Machine-learning estimates, not calculations

Within ML-estimated r2SCAN+rVV10, P21/c NdSe2(100) on I4/mmm Sr3Ti2O7(001) is found to have a W$_{sep}$ of 0.6 J/m^2.
Within ML-estimated r2SCAN+rVV10, YCrO$_{3}$ (001) on top of YScO$_{3}$ (001) is found to have a W$_{sep}$ of 3.7 J/m^2.
Within ML-estimated r2SCAN+rVV10, ScAl$_{3}$ (111) on top of HfSe$_{2}$ (0001) (remark: this method failed a lab check: work of separation) is found to have a W$_{sep}$ of 0.6 J/m^2.
P4/mmm PdHg(101) on Pnma CuSbS2(001) was studied in ML-estimated r2SCAN+rVV10 (remark: this method failed a lab check: work of separation), where its W$_{sep}$ equals 1 J/m^2.